Machine-learning estimates, not calculations

When phosphorus substituting for carbon complexed with beryllium substituting for carbon (P_C–Be_C) in 4H-silicon carbide (space group P6_3mc) is calculated with ML-HSE06 (remark: shallow levels aren't counted), the (0/−) CTL above the VBM is 1.22 eV.

When a lithium interstitial complexed with calcium substituting for aluminum (Li_i–Ca_Al) in sapphire (alumina) is calculated with ML-predicted HSE06 (remark: shallow levels aren't counted), the (0/2−) CTL above the VBM is 7.9 eV.

When Sn on Si's site next to interstitial Mn in diamond cubic Si (space group Fd-3m) is calculated with ML-HSE06 (remark: shallow levels aren't counted), the (+/0) CTL above the VBM is 1.03 eV.

When manganese substituting for aluminum complexed with lanthanum substituting for aluminum (Mn_Al–La_Al) in aluminum nitride is calculated with ML-estimated HSE06 (remark: shallow levels aren't counted), the (2+/+) CTL above the VBM is 0.68 eV.

We ran estimated HSE06 on Nb on Hf's site next to Ti on Hf's site in monoclinic HfO2 (space group P21/c) (remark: shallow levels aren't counted) and found that its (2+/+) CTL above the VBM is 0.13 eV.